Estimates for ideal, clean interfaces

compound, functional, work of interfacial separation [J m⁻²]
Dy(10-11) deposited on Tl(10-11), surrogate r²SCAN+rVV10, 1.95